Calculated results with some random noise added

According to approximate HSE06, the first-neighbour pair formed by Sb occupying one Si site and C occupying one Si site in diamond cubic Si [Fd-3m] has a E(+1/0) − E_VBM of 1.25 eV. According to approximate HSE06, Ge at a Ga site beside a Ca atom occupying a Ga site in β-Ga2O3 [C2/m] has a binding energy, neutral complex from neutral partners of 4.22 eV. At the approximate HSE06 level, As on N's site next to interstitial H in alpha-GaN shows a stabilization energy of the pair in As_N(0) + H_i(-1) → As_N–H_i(-1) of 0.33 eV. At the approximate HSE06 level, Be on B's site next to N on B's site in h-BN [P63/mmc] shows an energy lowering upon pairing, Be_B(0) + N_B(+1) → Be_B–N_B(+1) of 2.34 eV. At the approximate HSE06 level, a Ti_Hf substitution beside Ca substituting for Hf in monoclinic HfO2 (remark: the host may rearrange around Ca_Hf–Ti_Hf(+2); the host may rearrange around Ca_Hf(0)) shows a charge-conserving binding energy for Ca_Hf(0) + Ti_Hf(+1) + h⁺ → Ca_Hf–Ti_Hf(+2) of 0.4 eV. At the approximate HSE06 level, the Na-on-Zn substitution directly beside a single Ga atom replacing Zn in wurtzite ZnO (remark: a level of Na_Zn may be missing) shows a Fermi-level-dependent binding energy at the valence band's top of 0.46 eV. According to approximate HSE06, a La_Al substitution beside C replacing an O atom in α-Al2O3 (remark: the host may rearrange around C_O–La_Al(+2)) has a binding energy (positive if they attract) (C_O(+2) + La_Al(0) → C_O–La_Al(+2)) of 2.53 eV. According to approximate HSE06, Si substituting for Zr adjacent to one Si atom in place of a host Zr atom in monoclinic ZrO2 [P21/c] (remark: some electrons of Si_Zr–Si_Zr(-2) may be the host's own) has a E_C − ε(0/-2) of 0.69 eV. According to approximate r2SCAN, interstitial Ar diffusion in HfSiO4 [I41/amd] (zircon-type, charge 0) has a migration enthalpy (along [0 0 1]) of 0.07 eV. According to approximate HSE06, a complex of the Na-on-Cd substitution and Ag on the Cd sublattice at nearest-neighbour separation in sphalerite-type CdTe has a binding energy evaluated at mid-gap of -0.54 eV. At the approximate HSE06 level, Si in place of one In atom paired with a Ga vacancy in In0.5Ga0.5As, with In and Ga in alternate (001) planes (the real alloy is mostly random) (remark: Si_In–v_Ga can rearrange into a lower defect; v_Ga can rearrange into a lower defect) shows a binding energy (positive if they attract) (Fermi level at the conduction band's bottom) of 1.13 eV. According to approximate r2SCAN, interstitial Ta atoms in charge state +5 in SnO2 [P42/mnm] (rutile) (remark: r2SCAN's barrier changed by -0.42 eV from the smaller supercell to the larger, so it may not be converged in the cell's size; The lowest form's or the saddle's largest moves, in the smaller cell and then in HSE06, add up to over 0.8 Å, so HSE06's value is less sure) has a migration barrier (along [1 0 0]) of 0.94 eV. At the approximate r2SCAN level, P_Si with a neighbouring V_Si in fluorite-type CoSi2 shows a hopping barrier for long-range diffusion (in all three dimensions) of 2.08 eV. At the approximate HSE06 level, a F_i interstitial beside S at a C site in 4H-SiC shows a binding energy for S_C(+2) + F_i(+1) → S_C–F_i(+3) of -0.78 eV. At the approximate r2SCAN level, mobile interstitial Br in charge state -1 in YF3 [Pnma] (orthorhombic) shows a hopping barrier for long-range diffusion (within the (1 0 0) plane) of 1.17 eV. At the approximate HSE06 level, a nearest-neighbor pair of F in place of one O atom and Al in place of one Hf atom in HfZrO4 [Pc] (an ordered alloy) shows a binding energy of the complex formed via Al_Hf(0) + F_O(+1) → Al_Hf–F_O(+1) of 0.25 eV.